Output of a DFT surrogate for real and hypothetical materials.

We ran ML-DFT-r2SCAN on RhCe₂CaO₆ in P2₁/c, No. 14 (remark: without LO-TO splitting) and found that its top optical phonon is 602 cm-1. When ScAsTe₃ in P2₁/m, No. 11 is calculated with ML-r²SCAN+rVV10 (remark: without LO-TO splitting), the top optical phonon is 253 cm-1.